# Machine-learning estimates for known or invented materials (not simulated directly)

Calculations on amorphous Au76Hf24 oxide with ML-r²SCAN (remark: a learned potential made the glass) yield a static relative permittivity ε_r of 15.8.

With ML-r2SCAN+rVV10, we obtain for the Au(001)/Pd-terminated delafossite-structured PdCoO₂(0001) interface (remark: this method failed a lab check) an interfacial cleavage energy of 3.46 J m-2.

Calculations on MgCdSe₂ in Imma, orthorhombic with ML-GW (G0W0 from r2SCAN) yield an estimated E_gap of 1.85 eV.

With ML-r2SCAN+rVV10, we obtain for the Nb(110)/α-MoB-structured WB(110) interface (remark: this method failed a lab check) an interfacial cleavage energy of 4.61 J m-2.

Calculations on P63/mmc RhTe(10-10) on Fm-3m AgCl(100) with ML-r2SCAN+rVV10 (remark: this method failed a lab check) yield a work of separation (WoS) of 0.51 J m-2.

Calculations on Pd₂EuGe in Pnma, orthorhombic with ML-r²SCAN yield a modulus of rigidity (G) of 31.6 GPa.

Calculations on the Zn(0001)/litharge-structured PbO(001) interface with ML-r2SCAN+rVV10 (remark: this method failed a lab check) yield an interfacial cleavage energy of 0.44 J m-2.

With ML-r2SCAN with HSE06 band edges, we obtain for the Ga–3C-SiC(110) interface (remark: this method failed a lab check) a Schottky barrier height for electrons of 0.74 eV.

Calculations on TaCrCa₂O₆ in P6₃/mmc, hexagonal with ML-r2SCAN+U yield an average electron effective mass of 1.07 m_0.

Calculations on SrCuBi₂O₆ in P1̄, triclinic with ML-r2SCAN+U+rVV10 yield a heat of formation of -1.51 eV per atom.

Calculations on NiAs2 on ZnSe(001) with ML-r2SCAN with HSE06 band edges (remark: this method failed a lab check) yield a Schottky barrier height for electrons of 1.42 eV.

With ML-HSE06, we obtain for LaSc3N4 in P-62c an estimated E_gap of 0.93 eV.

Calculations on a-Al₀.₈Ga₀.₂O₀.₃₃N₀.₇₈ in contact with GaN with ML-r2SCAN with hybrid band edges (remark: a learned potential made the glass; this method failed a lab check) yield a conduction band lineup (Al₀.₈Ga₀.₂O₀.₃₃N₀.₇₈ measured from GaN) of 1.08 eV.

With ML-r2SCAN+rVV10, we obtain for BiFr₂H in I4mm, tetragonal a heat of formation of -0.35 eV per atom.

With ML-r2SCAN+rVV10, we obtain for SnMgCs₂Se₄ in Pca2₁, orthorhombic (temperature: 300) an isotopically pure average lattice thermal conductivity at 300 K (r2SCAN, BTE) of 0.44 W/(m K).

With ML-r²SCAN, we obtain for amorphous Si85La15 oxynitride with 56% N (remark: a learned potential made the glass) a static relative permittivity ε_r of 9.9.

Calculations on amorphous Ge14Si29S57 with ML-r²SCAN (remark: a learned potential made the glass) yield a static relative permittivity ε_r of 7.15.

Calculations on Sc6SiS4 in C2/m with ML-r2SCAN, quasi-harmonic to first order yield a r2SCAN-calculated average linear thermal expansivity at T = 300 K of 10.8 ppm/K.

With ML-r²SCAN, we obtain for Fe₂MnTa₆ in P3̄m1, trigonal a bare plasma frequency ω_pl of 3.63 eV.

With ML-r2SCAN+rVV10, we obtain for PtCs₂I₄Br₂ in I4/mmm, tetragonal an average electron effective mass of 0.38 m_0.

Calculations on MnSnSi₂O₆ in R3̄, rhombohedral with ML-r²SCAN yield an average electron effective mass of 1.06 m_0.

With ML-r2SCAN with hybrid band edges, we obtain for a-Sc₀.₉Zr₀.₁O₁.₅₅ in contact with InGaAs₂ (remark: a learned potential made the glass; this method failed a lab check) a conduction band lineup (Sc₀.₉Zr₀.₁O₁.₅₅ measured from InGaAs₂) of 2.72 eV.

With ML-r2SCAN+rVV10, we obtain for a film of PtGeSe(010) on Si(110) (remark: this method failed a lab check) a work of separation (WoS) of 1.86 J m-2.

With ML-r2SCANh, we obtain for K6Tb6Al6Sb8O41 in Cc an ε_s of 12.1.